Learned estimates of DFT results for possibly hypothetical materials.

At the ML-r²SCAN level, MgCd3S4 (P-43m) shows a K0 of 60 GPa.

At the ML-r2SCAN+rVV10 level, Ru(0001) on CoSi2(111) (fluorite structure) (remark: this method failed a lab check) shows an ideal work of separation (W_sep) of 4.46 J m⁻².

At the ML-r2SCAN+U level, V_O^0 in Co5Sr8Ge7O28 (P1, no. 1) (μ_O at the O-rich limit) shows an energy of formation of 2.34 eV.

According to ML-r²SCAN, the (111) surface of CaAl3 (Cmcm) has an electron work function of 3.73 eV.